Note: every value here is a machine-learned estimate of the named method's result; none was calculated or measured. Some random noise has been added.

Based on ML-HSE06 hybrid DFT, the pairing energy for neutral pair from neutral constituents (energy cost of separating the pair) for a B–Au defect pair (B_i–Au_i) in Ge (germanium) is estimated at 1.3 eV.
The ML-HSE06 hybrid DFT result for the binding energy of the complex for neutral defects (positive means attraction) of a H–Cr defect pair (H(Si)–Cr(i)) in zinc-blende SiGe (chemically ordered alloy) is 2.2 eV.
If ML-HSE06 hybrid DFT is used for interstitial Li next to interstitial Ni in 3C-SiC (F-43m), the resulting binding energy (positive if they attract) (between neutral defects) is 1.25 eV.
The ML-r2SCAN meta-GGA data give the interfacial dopant segregation energy for an interstitial Li atom at the plane of contact between Ti3Rh5 and Si(110) (remark: an idealized interface) as -0.9 eV.
If ML-r2SCAN meta-GGA is used for one Se atom in place of a host Ge atom at the interface of Ge(100) with an overlayer of HfO2 (remark: an idealized interface; a learned potential made the glass), the resulting segregation energy is -1.4 eV.
In this work, the binding energy (positive if they attract) (between neutral defects) for a vacancy of Al next to Cd on Al's site in zinc-blende AlAs (F-43m) at the ML-HSE06 hybrid DFT level is 0.7 eV.
ML-HSE06 hybrid DFT binding energy Eb (positive if bound) for neutral pair from neutral constituents for the C-Zr pair (C(Hf)–Zrᵢ) in zircon-type HfSiO₄: 7.2 eV.
